{"compound": "Nd5Se2S2", "space_group": "R-3m", "system": "neutral Nd vacancy, under neodymium-rich conditions", "method": "ML-r²SCAN", "formation energy [eV]": 1.4}
{"compound": "RaHf(PO4)2", "space_group": "C2/m", "system": "neutral O vacancy, under oxygen-rich conditions", "method": "ML-r²SCAN+U", "formation energy [eV]": 4.8}
{"compound": "LaTi2Bi2O2", "space_group": "P4/nmm", "system": "neutral O vacancy, under oxygen-rich conditions", "method": "ML-r²SCAN+rVV10", "formation energy [eV]": 6.2}
{"compound": "Na2Al2SnS6", "space_group": "C2/m", "system": "neutral S vacancy, under sulfur-rich conditions", "method": "ML-r²SCAN+rVV10", "formation energy [eV]": 2.3}
{"compound": "Ti5Nb3C4", "space_group": "Pm", "system": "neutral C vacancy, under carbon-rich conditions", "method": "ML-r²SCAN", "formation energy [eV]": 2.8}
{"compound": "PbNd2Mn2O7", "space_group": "I4/mmm", "system": "neutral O vacancy, O-rich", "method": "ML-r²SCAN+U", "formation energy [eV]": 4.0}
{"compound": "Ni2Mo(CN)8", "space_group": "I4/mcm", "system": "neutral N vacancy, under nitrogen-rich conditions", "method": "ML-r²SCAN", "formation energy [eV]": 3.4}
{"compound": "MoC", "space_group": "P-6m2", "system": "neutral C vacancy, under carbon-rich conditions", "method": "ML-r²SCAN", "formation energy [eV]": 2.1}
{"compound": "AgLuTe2", "space_group": "P3m1", "system": "neutral Ag vacancy, under silver-rich conditions", "method": "ML-r²SCAN+rVV10", "formation energy [eV]": 0.2}
{"compound": "NbNi2Zn3", "space_group": "P4/mbm", "system": "neutral Ni vacancy, under nickel-rich conditions", "method": "ML-r²SCAN", "formation energy [eV]": 1.2}
{"compound": "Ga2Sb2Te3Se3", "space_group": "P-31m", "system": "neutral Te vacancy, under tellurium-rich conditions", "method": "ML-r²SCAN", "formation energy [eV]": 1.4}
{"compound": "Ti2Si", "space_group": "I4/mcm", "system": "neutral Si vacancy, under silicon-rich conditions", "method": "ML-r²SCAN", "formation energy [eV]": 3.7}